Surrogate-model predictions for possibly hypothetical materials (not first-principles results)

Within ML-r2SCAN+rVV10, a-Zr25.9Si7Nb4.1O37.2N25.8 (remark: a learned potential made the glass) is found to have a formation energy of -2.61 eV/atom.
amorphous Al76La24 oxynitride with 20% N was studied in ML-r2SCAN+rVV10 (remark: a learned potential made the glass), where its formation energy equals -2.94 eV/atom.
amorphous gallium-aluminum-selenium (36 at.% Ga, 13 at.% Al and 51 at.% Se) was studied in ML-r2SCAN+rVV10 (remark: a learned potential made the glass), where its formation energy equals -0.66 eV/atom.
Within ML-r2SCAN+rVV10, amorphous Ge17Te59Se24 (remark: a learned potential made the glass) is found to have a formation energy of 0.01 eV/atom.
Within ML-r2SCAN+rVV10, amorphous germanium-silicon-selenium (65 at.% Ge, 18 at.% Si and 17 at.% Se) (remark: a learned potential made the glass) is found to have a formation energy of 0.07 eV/atom.
Within ML-r2SCAN+rVV10, a-IGTO (In:Ga:Sn = 63:26:11) (remark: a learned potential made the glass) is found to have a formation energy of -1.83 eV/atom.
amorphous P54H46 at 1.646 g/cm³ was studied in ML-r2SCAN+rVV10 (remark: a learned potential made the glass), where its formation energy equals 0.08 eV/atom.
Within ML-DFT-r2SCAN, amorphous Nb76B19Al5 (remark: a learned potential made the glass) is found to have a formation energy of -0.08 eV/atom.
Within ML-r2SCAN+rVV10, a-Si37Zr2.8O21.7N38.6 (remark: a learned potential made the glass) is found to have a formation energy of -1.70 eV/atom.
amorphous nickel-phosphorus-selenium (34 at.% Ni, 13 at.% P and 53 at.% Se) was studied in ML-r2SCAN+rVV10 (remark: a learned potential made the glass), where its formation energy equals -0.24 eV/atom.
Within ML-r2SCAN+rVV10, amorphous As21Sn57Te22 (remark: a learned potential made the glass) is found to have a formation energy of 0.02 eV/atom.
Within ML-r2SCAN+rVV10, amorphous zinc-antimony-selenium (13 at.% Zn, 36 at.% Sb and 51 at.% Se) (remark: a learned potential made the glass) is found to have a formation energy of -0.25 eV/atom.
amorphous P36Fe39B20Nb5 was studied in ML-DFT-r2SCAN (remark: a learned potential made the glass), where its formation energy equals -0.11 eV/atom.
Within ML-DFT-r2SCAN, amorphous zirconium-boron-phosphorus (17 at.% Zr, 49 at.% B and 34 at.% P) (remark: a learned potential made the glass) is found to have a formation energy of -0.33 eV/atom.
Within ML-r2SCAN+rVV10, amorphous yttrium-tellurium-selenium (15 at.% Y, 55 at.% Te and 30 at.% Se) (remark: a learned potential made the glass) is found to have a formation energy of -0.36 eV/atom.
amorphous indium-antimony-tellurium-selenium (12 at.% In, 28 at.% Sb, 17 at.% Te and 43 at.% Se) was studied in ML-r2SCAN+rVV10 (remark: a learned potential made the glass), where its formation energy equals -0.25 eV/atom.
Within ML-r2SCAN+rVV10, amorphous germanium-antimony-tellurium (52 at.% Ge, 17 at.% Sb and 31 at.% Te) (remark: a learned potential made the glass) is found to have a formation energy of 0.11 eV/atom.
Within ML-r2SCAN+rVV10, amorphous germanium-silicon-antimony-selenium (21 at.% Ge, 23 at.% Si, 13 at.% Sb and 43 at.% Se) (remark: a learned potential made the glass) is found to have a formation energy of -0.14 eV/atom.
a-Hf24Sr14.1O62 was studied in ML-r2SCAN+rVV10 (remark: a learned potential made the glass), where its formation energy equals -3.61 eV/atom.
Within ML-r2SCAN+rVV10, a-Ta14.5Al12.9Zr5.6O66.9 (remark: a learned potential made the glass) is found to have a formation energy of -3.19 eV/atom.
Within ML-r2SCAN+rVV10, amorphous 64SiO2·36TiO2 (remark: a learned potential made the glass) is found to have a formation energy of -3.05 eV/atom.
Within ML-r2SCAN+rVV10, amorphous germanium-antimony-selenium (15 at.% Ge, 3 at.% Sb and 82 at.% Se) (remark: a learned potential made the glass) is found to have a formation energy of -0.06 eV/atom.
a-Si21.2Al14.6Zr5.8O23.4N35 was studied in ML-r2SCAN+rVV10 (remark: a learned potential made the glass), where its formation energy equals -1.96 eV/atom.
Within ML-r2SCAN+rVV10, a-In29Ti6.6Ga3.1O61.3 (remark: a learned potential made the glass) is found to have a formation energy of -2.09 eV/atom.
Within ML-r2SCAN+rVV10, amorphous Ba-doped Al2O3 (10 cation % Ba) (remark: a learned potential made the glass) is found to have a formation energy of -3.25 eV/atom.
Within ML-r2SCAN+rVV10, amorphous silver-zinc-selenium (21 at.% Ag, 5 at.% Zn and 74 at.% Se) (remark: a learned potential made the glass) is found to have a formation energy of 0.00 eV/atom.
a-Nb16.5Si8.3Ti5.8O69.4 was studied in ML-r2SCAN+rVV10 (remark: a learned potential made the glass), where its formation energy equals -2.94 eV/atom.
Within ML-r2SCAN+rVV10, amorphous germanium-arsenic-antimony-sulfur (34 at.% Ge, 7 at.% As, 6 at.% Sb and 53 at.% S) (remark: a learned potential made the glass) is found to have a formation energy of -0.17 eV/atom.
Within ML-r2SCAN+rVV10, a-Al23.9Hf13.4O62.7 (remark: a learned potential made the glass) is found to have a formation energy of -3.42 eV/atom.
Within ML-r2SCAN+rVV10, a-Si16.2Zn15.8Ge6.6O61.4 (remark: a learned potential made the glass) is found to have a formation energy of -2.27 eV/atom.
a-Ge14.8W11.5Lu3.9O69.8 was studied in ML-r2SCAN+rVV10 (remark: a learned potential made the glass), where its formation energy equals -2.14 eV/atom.
amorphous germanium-arsenic-tellurium-sulfur (6 at.% Ge, 17 at.% As, 56 at.% Te and 21 at.% S) was studied in ML-r2SCAN+rVV10 (remark: a learned potential made the glass), where its formation energy equals 0.03 eV/atom.